# Surrogate-model predictions for possibly hypothetical materials

We ran ML-r2SCAN meta-GGA on AsMn<sub>9</sub>O<sub>17</sub> (No. 26) and found that its total magnon bandwidth W<sub>mag</sub> is 82 meV.